Estimates for ideal, clean interfaces

formula & theory & remark & work of separation [J/m2] \\
\hline
KN3 (100) [I4/mcm] with a Ti2N (111) [P4_2/mnm] overlayer & ML-r2SCAN+rVV10 & this method failed a lab check: work of separation & 1.1 \\